ML-r2SCAN meta-GGA gives Mg6Rh5Si [Immm] a states at the Fermi level of 0.262 per eV per atom.

ML-r2SCAN meta-GGA predicts that B15 Be1 C2 Sc1 Zr2 [R-3, rhombohedral] has a states at the Fermi level of 0.134 per eV per atom.

ML-r2SCAN meta-GGA gives Cu2BiSe3 [C2/m] a states at the Fermi level of 0.543 per eV per atom.

ML-r2SCAN meta-GGA predicts that Ag5 Ba2 Pt5 [Pmmm, orthorhombic] has a states at the Fermi level of 0.291 per eV per atom.